Estimates, from a fitted model

# ML-estimated band gap [eV]; ML-estimated thermal conductivity [W/(m K)]; ML-estimated energy of formation [eV/atom]; ML-estimated Young's modulus [gigapascals]
SrCdGeSe4 | 2.45 0.80 -1.02 45.4
PdAlCl4 | 2.59 1.5 -1.37 18.7
Cs2Na0.06Sn0.94P2Se6 | 2.06 0.48 -0.69 19.2
As0.05P0.95I3 [R-3] | 2.35 0.79 -0.13 13.5
Ge0.1Ga0.9Si2 | 0.91 11 -0.02 114
K4Ga4Ge19 | 0.86 7.0 -0.13 64
BeSb2Ag12S10I4 | 1.74 0.19 -0.26 25.7
Na6Sn1.98Si0.02Se7 [C2/c] | 2.13 0.9 -0.99 24.6
RbSnI2Br | 1.58 0.34 -1.09 19.1
NaTa3Ag9BS14 | 2.20 0.42 -0.56 29.3
PbZr0.95Ti0.05O3 | 3.65 1.7 -2.69 134
In4BrO6F [Pnma] | 3.36 3.4 -1.83 104
Na0.7K0.3ScTe2 | 1.43 1.4 -1.37 48.8
K6Ta2.42Nb1.58S25 | 1.98 0.9 -0.91 27.7
Sr2NdInSe5 | 2.29 0.75 -1.80 60
MgYb1.5Cr0.5O4 | 3.37 4.1 -3.31 192